* BaCuBS3 (C2/m, monoclinic), (001) surface plane: ML-RPBE DFT (RPBE) adsorption energy for H* 1.1 eV